Calculated results with some random noise added

orthorhombic disilicon dinitride oxide [Cmc2_1], arsenic diffusing interstitially, q=+1 | approximate HSE06 (remark: At the highest saddle the closed shell isn't the lowest electronic state; If the spin changes on the way, to 2 unpaired electrons, the barrier in r2SCAN could be as low as 0.53 eV; If the spin changes on the way, to 2 unpaired electrons, the barrier in HSE06 could be as low as 0.58 eV) | migration barrier along [0 0 1] 1 eV
4H-silicon carbide [P6_3mc], zinc diffusing interstitially, q=0 | approximate r2SCAN | energy barrier for migration within the (0 0 1) plane 0.72 eV
diamond-cubic germanium [Fd-3m], sodium diffusing interstitially, q=+1 | approximate r2SCAN | migration barrier in all three dimensions 1.24 eV
bixbyite yttria [Ia-3], hafnium diffusing interstitially, q=+2 | approximate r2SCAN | migration barrier in all three dimensions 2.68 eV
fcc platinum [Fm-3m], platinum-vacancy-assisted migration of platinum-site aluminum | approximate r2SCAN | migration barrier in all three dimensions 1.23 eV
fcc gold [Fm-3m], gold-vacancy-assisted migration of gold-site palladium | approximate r2SCAN | migration barrier in all three dimensions 1.21 eV
InGaAs2 [P-4m2], Pt migration by the interstitial mechanism, ordered zinc-blende, charge 0 | approximate HSE06 | migration barrier in all three dimensions 0.31 eV
bcc niobium metal [Im-3m], niobium-vacancy-assisted migration of niobium-site ruthenium | approximate r2SCAN | migration barrier in all three dimensions 1.49 eV